Rough figures, taken from calculations and perturbed at random.

The approximate DFT-r2SCAN value of the diffusivity activation energy E$_{A}$ for v$_{Rh}$-mediated Mo$_{Rh}$ diffusion in metallic rhodium is about 3.81 eV.
Note that the approximate r2SCAN+rVV10 unrelaxed separation energy per unit area for monolayer GaS on Ir(100) (remark: the sheet didn't stay whole) is 2.16 J m-2.
For tantalum disilicide on top of silicon (110), with segregated Mo (remark: this method failed its lab check), the n-type Schottky barrier height expected from approximate r2SCAN with HSE06 band edges is 0.91 eV.
The approximate r2SCAN+rVV10 with HSE06 band edges prediction for the valence-band offset (SrSi$_{6}$N$_{8}$ minus HfO$_{2}$) of Imm2 SrSi6N8(010) on Pbca HfO2(010) is 1.52 eV.
What does approximate LDA (Quantum ESPRESSO, on a learned potential's structure) give for the per-defect segregation energy of the F-doped Rh Σ19(331) grain boundary (large-volume substitutional site)? about -2.46 eV.
